{"formula": "Sr3Y/amorphous silica interface", "xc": "ML-r²SCAN", "remark": "a learned potential made the glass", "W_sep (unrelaxed) [J m⁻²]": 3.30}
{"formula": "K2ZrOS2", "sg": "C2/m", "xc": "ML-HSE06", "estimated energy band gap [eV]": 3.84}
{"formula": "YMg (100) [Pm-3m]/boron nitride (100) [F-43m] interface", "xc": "ML-r²SCAN+rVV10 with HSE06 band edges", "remark": "this method failed a lab check", "n-SBH [eV]": 2.78}
{"formula": "lead (100) [Fm-3m]/carbon (100) [Fd-3m] interface", "xc": "ML-r²SCAN+rVV10 with HSE06 band edges", "remark": "this method failed a lab check", "n-SBH [eV]": 4.39}
{"formula": "AgNbO3", "sg": "R-3", "xc": "ML-HSE06", "estimated energy band gap [eV]": 3.77}
{"formula": "β-AlGaO3/β-(InxGa1−x)2O3 (x = 0.125) interface (substrate: β-Al0.75Ga1.25O3(−201))", "xc": "an ML model of a dielectric-dependent hybrid + SOC", "remark": "this method failed a lab check", "valence band offset ΔE_v (positive if lower in β-In0.25Ga1.75O3) [eV]": -0.39}
{"formula": "amorphous Si27Se73", "xc": "ML-r²SCAN+D3", "remark": "a learned potential made the glass", "per-atom formation energy [eV atom⁻¹]": -0.31}
{"formula": "Be7CrSb16Sn8", "sg": "I-4", "xc": "ML-r²SCAN", "estimated energy band gap [eV]": 0.00}
{"formula": "InxGa1−xAs (x = 0.75)/indium phosphide interface (substrate: ZnSe0.25Te0.75(001))", "xc": "ML-HSE06 + SOC", "remark": "this method failed a lab check", "conduction band offset ΔE_c (positive if lower in In0.75Ga0.25As) [eV]": 0.45}
{"formula": "Pd", "sg": "Fm-3m", "case": "dilute Sc solute", "xc": "ML-r²SCAN", "E_sol relative to the pure solute element [eV]": -3.69}
{"formula": "Sc4In3Ga2As3N6", "sg": "C2/m", "xc": "ML-r²SCANh", "remark": "without LO-TO splitting", "highest-frequency Γ mode without LO–TO splitting [cm^-1]": 700}
{"formula": "Ir2SbSnSr", "sg": "P6/mmm", "xc": "ML-r²SCAN", "bulk modulus K [GPa]": 115}